Machine-learning estimates, not calculations

{"formula": "rutile SnO2", "case": "Ga_Sn-C_i pair", "xc": "estimated HSE06", "complex binding energy with E_F at mid-gap [eV]": 2.92}
{"formula": "wurtzite AlN", "case": "complex of boron replacing an aluminum atom and a Re_Al substitution", "xc": "estimated HSE06", "remark": "shallow levels aren't counted", "transition level below conduction band (0/-1) [eV]": 1.1}
{"formula": "2H-MoS2", "case": "W replacing a Mo atom beside Ti at a Mo site", "xc": "ML-estimated HSE06", "remark": "shallow levels aren't counted", "thermodynamic charge transition level (0/-1) from the valence band [eV]": 0.15}
{"formula": "MgO", "sg": "Fm-3m", "case": "La in place of one Mg atom beside an In_Mg substitution", "xc": "ML-estimated HSE06", "remark": "shallow levels aren't counted", "transition level above valence band (+2/+1) [eV]": 5.58}